According to ML-DFT-r2SCAN, La2CoSi2Sn3Rh (No. 166) has a ρλ figure of merit along the worst transport axis of 33.6 ×10⁻¹⁶ Ω m².
At the ML-DFT-r2SCAN level, HfReN3 (Cmcm) shows a ρλ figure of merit along the worst transport axis of 127 ×10⁻¹⁶ Ω m².
According to ML-r²SCAN+rVV10, La4PtTe2S (No. 10) has a ρλ figure of merit along the worst transport axis of 46.8 ×10⁻¹⁶ Ω m².
According to ML-DFT-r2SCAN, intermetallic Sr2Pd4RhZn3 (No. 115) has a ρλ figure of merit along the worst transport axis of 34.6 ×10⁻¹⁶ Ω m².